# Output of a DFT surrogate for known or invented materials (not simulated directly)

crystal, space group, case, method, remark, result
SrMgSiO₄, P2₁/m, "(001) slab, from the bulk band edges", ML-HSE06, -, valence band maximum below the vacuum level 5.04 eV
GaAs₀.₆₈₇₅P₀.₂₅Sb₀.₀₆₂₅/MgS heterostructure on GaAs(001), -, -, ML-HSE06 + SOC, this method failed a lab check, band offset VBM(GaAs₀.₆₈₇₅P₀.₂₅Sb₀.₀₆₂₅) − VBM(MgS) 2.50 eV
monoclinic ZnSiO₃(100) covered by orthorhombic PdGe(111), -, -, ML-r2SCAN+rVV10, this method failed a lab check, work of separation W_sep 1.36 J/m^2
La₂MgCo₉, R3m, -, ML-r2SCAN, -, predicted E_gap 0.00 eV
Hf15Re9Ir8, F-43m, (100) surface, ML-r2SCAN, -, work function 4.08 eV
Hg₅Sb₃F, I4/mcm, -, ML-r2SCAN, -, predicted E_gap 0.00 eV
CdZnTe₂(110)–VRh interface, -, -, ML-r2SCAN, -, interfacial energy 0.84 J/m^2
CuMg₂AlO₄, I-4, -, ML-r2SCAN+rVV10, without LO-TO splitting, highest Γ-point phonon frequency 745 cm⁻¹
Cs₃SiH₇, P4/mbm, -, ML-r2SCAN, -, me* 0.63 mₑ
a-Ba₀.₄₂Sb₀.₁₉Te₀.₂₈Se₀.₁₁, -, -, ML-r2SCAN, a learned potential made the glass, εs 20.3
ScNbGa₆, P4/mmm, -, ML-r2SCAN, -, B0 108 GPa
a-B₀.₆₆Si₀.₂₄Ge₀.₁O₁.₆₇, -, -, ML-r2SCAN with HSE06's shift, a learned potential made the glass; this method failed a lab check, predicted Tauc band gap 6.81 eV